Learned estimates of DFT results.

We ran ML-r2SCAN+rVV10 with HSE06 band edges on monoclinic CaGa4O7 (110) on a hexagonal MoSe2 (0001) substrate and found that its ΔE_v (CaGa4O7 relative to MoSe2) is -1.74 eV.